Within ML-r2SCAN+rVV10, monoclinic BaMgS4Si (No. 11) is found to have an effective mass (holes) of 1.05 mₑ. Within ML-r2SCAN+rVV10, monoclinic InMgTe3Zn (No. 10) is found to have an effective mass (holes) of 0.71 mₑ. tetragonal F17Mo3Na2Sn2 (No. 123) was studied in ML-r2SCAN+U, where its effective mass (holes) equals 4.6 mₑ. monoclinic K2Mg6O13U2 (No. 8) was studied in ML-DFT-r2SCAN, where its effective mass (holes) equals 4.5 mₑ. Within ML-r2SCAN+rVV10, tetragonal Br2Cs (No. 139) is found to have an effective mass (holes) of 1.69 mₑ. Within ML-DFT-r2SCAN, orthorhombic Nd2O5Sr2 (No. 63) is found to have an effective mass (holes) of 2.33 mₑ. Within ML-r2SCAN+U, CdMn3O6 (P21/c) is found to have an effective mass (holes) of 6.0 mₑ. cubic Ag7Br42Cs7Hg5I2Pb7 (No. 195) was studied in ML-r2SCAN+rVV10, where its effective mass (holes) equals 2.74 mₑ. Within ML-DFT-r2SCAN, tetragonal Mg7O12Zn5 (No. 123) is found to have an effective mass (holes) of 1.11 mₑ. C2H8N10O4 (P21/c) was studied in ML-r2SCAN+rVV10, where its effective mass (holes) equals 10.1 mₑ. Within ML-DFT-r2SCAN, tetragonal BiF8IrK (No. 83) is found to have an effective mass (holes) of 13.1 mₑ. monoclinic Bi8GaNd7O24 (No. 7) was studied in ML-DFT-r2SCAN, where its effective mass (holes) equals 3.10 mₑ. monoclinic GeI4Pb (No. 12) was studied in ML-r2SCAN+rVV10, where its effective mass (holes) equals 0.88 mₑ. Within ML-r2SCAN+rVV10, trigonal GeH2O6P2 (No. 147) is found to have an effective mass (holes) of 3.19 mₑ. orthorhombic AlBi2K2Na (No. 72) was studied in ML-r2SCAN+rVV10, where its effective mass (holes) equals 0.94 mₑ. KTl2BS3 (I4mm) was studied in ML-r2SCAN+rVV10, where its effective mass (holes) equals 0.78 mₑ. Within ML-DFT-r2SCAN, orthorhombic O4PbPt (No. 31) is found to have an effective mass (holes) of 2.76 mₑ. monoclinic SbSe6Tl3Y2 (No. 12) was studied in ML-r2SCAN+rVV10, where its effective mass (holes) equals 0.35 mₑ. beta-B4CaO7 was studied in ML-DFT-r2SCAN, where its effective mass (holes) equals 4.7 mₑ. monoclinic AgCl4KSr (No. 11) was studied in ML-r2SCAN+rVV10, where its effective mass (holes) equals 2.16 mₑ. Within an ML model of a calculation of effective masses (r2SCAN on HSE06's structure, without spin-orbit coupling), orthorhombic BBe2LiSe4 (No. 31) is found to have an average hole effective mass of 0.62 mₑ. Within ML-DFT-r2SCAN, monoclinic AuCuPb2Sc2Se6 (No. 11) is found to have an effective mass (holes) of 0.61 mₑ. K3NbO(PO4)2 (P21/c) was studied in ML-DFT-r2SCAN, where its effective mass (holes) equals 26.9 mₑ. tetragonal MnO4Pb2 (No. 114) was studied in ML-r2SCAN+U, where its effective mass (holes) equals 4.8 mₑ.